Machine-learning estimates for materials that may not exist (not calculations)

crystal  symmetry  case  functional  remark  result
CoZn13 in contact with Ga2AsSb(110)  -  -  ML-r2SCAN  -  interfacial energy 0.68 J m-2
Td-WTe2/single-layer ZrNCl contact  -  -  ML-r²SCAN+rVV10  -  unrelaxed work of adhesion 0.22 J m-2
Nb8Cu2O21  C2/m  interstitial copper (Cu_i) diffusion, ion charge: 1, path: the easiest  ML-r²SCAN on a learned potential's paths  -  barrier height for migration 0.39 eV
SnCr2Rb2Se6  C2/m  -  ML-r²SCAN+rVV10  -  E_form -0.98 eV/atom
Ni8GeP2  P-3  -  ML-r2SCAN  -  E_form -0.39 eV/atom
BL NaNbCl6  -  -  ML-r²SCAN+rVV10  this method failed a lab check  ideal work of separation 0.219 J m-2
SiO2(101) [I-42d]/trigonal Te(10-10) heterostructure  -  -  ML-r²SCAN+rVV10 with HSE06 band edges  -  valence band offset of SiO2 with respect to Te -4.42 eV
SrV2O6  C2/m  -  ML-r2SCAN  -  static k value 10.6
GeSiS3  R-3  -  ML-HSE06+D3  -  E_form -0.48 eV/atom
AuHo  Cmcm  -  ML-PBEsol  -  bulk resistivity at room temperature 30.5 μΩ-cm
Ag23PbZnO32Ta7  P1  -  ML-r²SCANh  -  predicted band gap Eg 1.44 eV
W2SiO6  Pnma  -  ML-r2SCAN  -  isotopically pure average lattice thermal conductivity at 300 K (r2SCAN, BTE) 18.9 W/mK
TiScCuO4  C2/m  -  ML-r²SCAN+U  -  bulk elastic modulus 147 GPa
Sn2Ag2ScY  P3m1  -  ML-r2SCAN  -  predicted band gap Eg 0.00 eV
InIr4Fe3  P4/mmm  -  ML-r2SCAN  -  bulk elastic modulus 237 GPa
Sr4AlCu5Pt  Pmm2  -  ML-PBEsol  -  bulk elastic modulus 49.0 GPa